{"compound": "YPd3 on AlGaAs2(110)", "method": "ML-r2SCAN with HSE06 band edges", "remark": "this method failed a lab check", "Schottky barrier height for electrons [eV]": 0.95}
{"compound": "AgLuSe2", "space_group": "Pna21", "method": "ML-r²SCAN", "κ_L (avg., isotopically pure, 300 K, r2SCAN-BTE) [W/mK]": 0.58}
{"compound": "Rh(111) on a Zr-terminated CaZrO3(010) (orthorhombic perovskite type) substrate", "method": "ML-r2SCAN+rVV10", "remark": "this method failed a lab check", "separation work [J m-2]": 1.70}
{"compound": "Ni3ZrO5", "space_group": "Pca2_1", "method": "ML-r2SCAN+U", "electron band mass [m0]": 4.9}
{"compound": "Al0.25Ga0.75As0.375Sb0.625/In0.6875Al0.3125As heterojunction grown on GaAs(001)", "method": "ML-HSE06+SOC", "remark": "this method failed a lab check", "barrier height for holes going from Al0.25Ga0.75As0.375Sb0.625 to In0.6875Al0.3125As [eV]": 0.62}
{"compound": "film of crystalline Nb3Ca on amorphous HfO2, interfacial oxygen 4.5 nm⁻²", "method": "ML-r²SCAN", "remark": "a learned potential made the glass; this method failed a lab check", "metal gate effective work function [eV]": 3.44}
{"compound": "GaAs0.75Sb0.25/AlAs0.625Sb0.375 heterojunction grown on InP(001)", "method": "ML-HSE06+SOC", "remark": "this method failed a lab check", "barrier height for electrons going from GaAs0.75Sb0.25 to AlAs0.625Sb0.375 [eV]": 0.50}
{"compound": "Zr2Ti2Zn22GaSn2Pt3", "space_group": "P-6m2", "method": "ML-r²SCAN", "plasma frequency [eV]": 3.00}
{"compound": "(101) Sr8Sn9Ge9Pd7Au7 surface", "space_group": "Cm", "method": "ML-r²SCAN", "surface energy per unit area [J m-2]": 0.75}
{"compound": "InP covered by amorphous Ga0.7Tm0.3O1.5", "method": "ML-r2SCAN with hybrid band edges", "remark": "a learned potential made the glass; this method failed a lab check; 4f levels left out", "barrier height for electrons going from InP to Ga0.7Tm0.3O1.5 [eV]": 1.14}
{"compound": "(110) NiAuSb surface", "space_group": "F-43m", "method": "ML-BEEF-vdW, on RPBE's structures", "S adsorption energy (BEEF-vdW) [eV]": -0.70}
{"compound": "La2FeRhO6", "space_group": "P21/c", "method": "ML-r2SCAN+U and HSE06", "static k value": 23.4}